Machine-learning estimates, not calculations

At the ML-predicted r²SCAN+rVV10 level, Fm-3m CaTe(100) on F-43m InAs(100) shows an ideal work of separation of 0.78 J m⁻².